{"formula": "RbLa2C6O6N6F", "sg": "P63/m", "xc": "ML-r2SCAN shifted to the HSE06 gap", "birefringence at 589 nm": 0.3}
{"formula": "ScMn2AsO4", "sg": "C2", "xc": "ML-r2SCAN+U shifted to the HSE06 gap", "birefringence at 589 nm": 0.5}